formula, space group, method, result
Th4InAg20Pd4, Fmmm, ML-r2SCAN, width of hyperbolic range 0.000 eV
Ag2MgPdF6, P21/c, ML-r2SCAN, elastic constant (C12) 64 GPa
HgMnSc2S5, P-3m1, ML-r2SCAN, predicted least direct gap 1.11 eV
Sr6Y3Ho5Mg6, Pm, ML-r2SCAN, reflectance (dip in reflectance) 49.8 %